# Machine-learning estimates (not simulated directly)

With ML-r2SCAN+rVV10, we obtain for orthorhombic Ba$_{2}$Sr$_{3}$Mn$_{5}$Au$_{6}$C$_{2}$ (Amm2) a bulk modulus of 58 GPa. Calculations on orthorhombic Zr$_{5}$GaBi (Pmmn) with ML-DFT-r2SCAN yield a bulk resistivity at room temperature of 79 μΩ cm.